Estimates for ideal, clean interfaces

* cubic Mo3Ge(100) grown on cubic BeS(110): ML-r²SCAN+rVV10 (remark: this method failed a lab check: work of separation) work of separation 1.52 J m-2